Estimated by a model fitted to DFT

Crystal; Space group; Case; Functional; Migration barrier [eV]
wurtzite beryllium monoxide; -; tungsten hopping between interstitial positions, charge state +2; ML-r2SCAN; 2.19
CdTe; F-43m; Sr migration by the interstitial mechanism, zinc-blende, charge +2; surrogate r2SCAN; 1.07
C54 titanium disilicide; -; vacancy-mediated carbon diffusion on the silicon sublattice; ML-estimated r2SCAN; 1.4
polar orthorhombic hafnium(IV) oxide; -; copper hopping between interstitial positions, charge state 0; ML-r2SCAN; 1.2
ZnS; F-43m; As migration by the interstitial mechanism, zinc-blende, charge 0; ML-estimated HSE06; 0.72
tetragonal zirconium(IV) oxide; -; iron hopping between interstitial positions, charge state +3; ML-estimated HSE06; 1.92
InGaZnO4; P2/m; Co migration by the interstitial mechanism, ordered crystalline, charge 0; ML-estimated r2SCAN; 0.42
diamond-cubic germanium; -; vacancy-mediated cadmium diffusion on the germanium sublattice, charge state -4; estimated r2SCAN; 1.46
zinc-blende gallium monophosphide; -; yttrium hopping between interstitial positions, charge state +3; estimated HSE06; 1.67
hcp cobalt metal; -; vacancy-mediated arsenic diffusion on the cobalt sublattice; ML-estimated r2SCAN; 0.79
SnO2; P42/mnm; Fe migration by the vacancy mechanism, rutile, on Sn's site, paired with a vacancy of Sn, charge 0; ML-predicted r2SCAN; 3.22
θ-aluminum(III) oxide; -; vacancy-mediated nickel diffusion on the aluminum sublattice, charge state -4; ML-r2SCAN; 2.28
SiC; P63mc; Nb migration by the vacancy mechanism, 4H, on Si's site, paired with a vacancy of Si, charge +3; estimated HSE06; 5.47
bixbyite diindium trioxide; -; vacancy-mediated iron diffusion on the indium sublattice, charge state +2; surrogate HSE06; 2.87
fcc iridium; -; vacancy-mediated oxygen diffusion on the iridium sublattice; ML-r2SCAN; 1.56
diamond-cubic elemental silicon; -; platinum hopping between interstitial positions, charge state +1; surrogate r2SCAN; 0.49
anatase titanium(IV) oxide; -; vacancy-mediated selenium diffusion on the oxygen sublattice, charge state +2; ML-estimated r2SCAN; 2.16
SiO2; P3221; Zr migration by the interstitial mechanism, α-quartz, charge +4; estimated r2SCAN; 0.95
rutile germanium(IV) oxide; -; arsenic hopping between interstitial positions, charge state +5; ML-predicted HSE06; 1.29
MgO; Fm-3m; Re migration by the interstitial mechanism, rock-salt, charge +2; surrogate HSE06; 1.36
wurtzite gallium mononitride; -; vacancy-mediated tungsten diffusion on the gallium sublattice, charge state 0; surrogate r2SCAN; 2.87
WSe2; P63/mmc; Fe migration by the interstitial mechanism, bulk 2H, charge +1; ML-estimated r2SCAN; 0.88
ordered zinc-blende SiGe; -; yttrium hopping between interstitial positions, charge state +3; ML-predicted HSE06; 1.65
bcc wolfram; -; vacancy-mediated lanthanum diffusion on the tungsten sublattice; surrogate r2SCAN; 2.26